Neural-network predictions for possibly hypothetical materials (not calculations).

* CaAu2(SO4)4 (C2/m): ML-DFT (r2SCAN) refractive index 1.8
* NdCu2Ge2 (I4/mmm): ML-rev-vdW-DF2 crystal density 8.0 g/cm³